{"formula": "yttrium orthotantalate", "sg": "P2/c", "case": "(010) surface", "xc": "ML-r²SCAN", "valence band maximum below the vacuum level [eV]": 7.9}